Estimates for ideal, clean interfaces

* P63/mmc Ta2AlC(0001) on F-43m SiC(111)A: surrogate r²SCAN+rVV10 (remark: this method failed a lab check: work of separation) work of separation per unit area 5.26 J m-2
* I4/mcm CuAl2(110)/Pa-3 PdAs2(111) interface: surrogate r²SCAN+rVV10 work of separation per unit area 2.54 J m-2